formula, space group, theory, remark, highest-frequency Γ mode without LO–TO splitting [1/cm]
Fe3MnS4, P-43m, ML-r²SCAN+U, without LO-TO splitting, 350
CaZrGa2SiO8, Pmmm, ML-r2SCAN, without LO-TO splitting, 1013
Mn3V9Cr4O24, "P1, No. 1", ML-r²SCAN+U, without LO-TO splitting, 696
Ge2CeO6, "P-1, No. 2", ML-HSE06, without LO-TO splitting, 885
SrNb(BO3)2, P-1, ML-r2SCAN, without LO-TO splitting, 1289
Ba4Ga4SnSe12, P-421c, ML-r²SCAN+rVV10, without LO-TO splitting, 287
In(SeH)Se, Pc, ML-r²SCAN+rVV10, without LO-TO splitting, 1978
MgMo2O2(AsO4)2, "P1, No. 1", ML-r²SCAN+U, without LO-TO splitting, 947